ML-hybrid DFT (HSE06) gives an interstitial H atom in Nb₂Ir₂GaSb [No. 122] (remark: further charges may be stable) a transition level ε(0/+) measured from the VBM of 0.93 eV. ML-hybrid DFT (HSE06) predicts that an O substitutional on S in NaCa₄InS₆ [No. 12] (remark: further charges may be stable) has a transition level ε(0/+) measured from the VBM of 0.22 eV. ML-DD-RSH-CAM predicts that an interstitial H atom in Bi₁₄Cr₅O₃₆ [No. 5] (remark: further charges may be stable) has a transition level ε(0/+) measured from the VBM of 1.82 eV. ML-r2SCAN with HSE06 band edges predicts that a Lu interstitial in Sm₃LuTa₄O₁₆ [No. 14] (remark: further charges may be stable; 4f levels left out) has a transition level ε(0/+) measured from the VBM of 4.83 eV. ML-DD-RSH-CAM predicts that In on Sc's site in YScIn6N8 [Cm] (remark: further charges may be stable) has a transition level ε(0/+) measured from the VBM of 0.10 eV. ML-hybrid DFT (HSE06) gives a Ba interstitial in ZnBa₂Se₃ [No. 44] (remark: further charges may be stable) a transition level ε(0/+) measured from the VBM of 2.30 eV. ML-DD-RSH-CAM predicts that a C substitutional on Sb in Na₂AuSb [No. 63] (remark: further charges may be stable) has a transition level ε(0/+) measured from the VBM of 0.26 eV. ML-r2SCAN with HSE06 band edges predicts that O on P's site in GaP [F-43m] (remark: further charges may be stable) has a transition level ε(0/+) measured from the VBM of 1.23 eV.